ML-estimated dielectric constant (ErAl3Bi4O12): 44.8
At ambient conditions the ML-estimated static permittivity of Na2CoPHO5 is 4.05.